Learned estimates of DFT results (not calculations)

PdTe2 contact to monolayer MoTe2 by ML-r2SCAN+rVV10 with HSE06 band edges (remark: this method failed a lab check) -> electron barrier 0.84 eV
SiInSn [No. 139], neutral Si vacancy defect, Si-rich by ML-DFT (r2SCAN) -> defect formation energy 0.63 eV
Ti3O5 [I4/mmm], (211) surface by an ML model of the study of adsorption in HSE06 (starting from r2SCAN's structures) -> adsorption energy of H by HSE06 -0.03 eV
film of cubic Mo (110) on rhombohedral KNdTe2 (0001) by ML-r2SCAN+rVV10 with HSE06 band edges (remark: this method failed a lab check; 4f levels left out) -> electron barrier 1.75 eV
WN/AlP (001) by ML-DFT (r2SCAN) -> interface energy -1.25 J/m²
Nb2Se9 [No. 2], Al replacing Se by ML-DD-RSH-CAM (remark: further charges may be stable) -> transition level above valence band (0/-1) 0.96 eV
amorphous La–Si–Y–O (24.5 at.% La, 11.3 at.% Si, 1.9 at.% Y and 62.3 at.% O) by ML-DFT (r2SCAN) (remark: a learned potential made the glass) -> formation energy -3.47 eV/atom
NbMoB2 [No. 38] by ML-DFT (r2SCAN) -> energy of formation -0.68 eV/atom
germanous chloride (GeCl2) [No. 166], (0001) face by ML-r2SCAN+rVV10 -> ionization energy 6.86 eV
amorphous Ta59In29La12 oxide by ML-r2SCAN+rVV10 (remark: a learned potential made the glass) -> formation energy -2.88 eV/atom
Ti4SbPt26Au2 [No. 13] by ML-hybrid DFT (HSE06) -> predicted band gap 0.00 eV
amorphous GaAlAsSbSe (atomic ratio Ga:Al:As:Sb:Se = 43:5:6:29:17) by ML-r2SCAN+D3 (remark: a learned potential made the glass) -> predicted gap without tail states 1.41 eV
PuO(CO3) [P63/mmc], interstitial F by an ML model of the study of a defect (r2SCAN, against HSE06's band edges) (remark: further charges may be stable) -> defect's formation energy in mid-gap, under the growth that favours it 1.53 eV
La4GdO7 [No. 8], neutral O vacancy defect, O-rich by ML-DFT (r2SCAN) -> defect formation energy 6.57 eV
Y3ZrO6 [No. 148] by ML-DFT (r2SCAN) -> shear modulus 63 GPa
alpha-elemental tantalum, isolated Cr impurity by ML-DFT (r2SCAN) -> heat of solution from its element 0.47 eV